{"compound": "Co2Ga8N11W8", "space_group": "P-4m2", "method": "ML-r²SCAN", "phonon-limited resistivity at 300 K [μΩ cm]": 33.0}